Learned estimates of DFT results for materials that may not exist.

interface between PtAl2 and InGaP2(110) by ML-r²SCAN with HSE06 band edges (remark: this method failed a lab check) → φBn 0.87 eV